Estimates, from a fitted model

Each compound, then its ML-estimated band gap [eV]
Ca₀.₃Ba₀.₇Te = 3.17
K2Hg2.44Mg0.56Ge2Se8 = 2.12
Nd₀.₆Al₀.₄AgS₂O₈ = 5.18
As₈S₇.₂₉Se₀.₈₁ = 2.15
KFe₀.₄B₀.₆S₂ = 2.01
Li₂Ge₀.₆Sn₀.₄PbS₄ = 2.24
NaSr₂AlS₄ = 3.93
Nd3O6Y [R-3] = 4.89
Rb₂Ca₂Si₂O₇ = 6.33
FeBi(SO₃)₃ = 2.61
KSb₃F₁₀ = 5.15
Ba₂GeO₄ = 5.10
RbCoBr₁.₅₂Cl₁.₄₈ = 3.09
CsSn0.18Ge0.82Br3 = 2.35
S0.25Tc0.75O2 = 1.62
Bi₁.₉Cr₀.₁Te₃ [#166] = 0.16
Al₂In₆TeSe₁₁ = 1.90
Ga₂SiTe = 1.45
Na₂.₉₄Cu₀.₀₆ZnB₅O₁₀ = 2.81
Fe₃C₂O₈ [#14] = 2.39
Ba2ScPO6 = 5.08
BaHgGeTe₄ = 1.20
AlP(TeO₄)₂ [#14] = 4.62
MgAg₂SnSe₄ = 1.53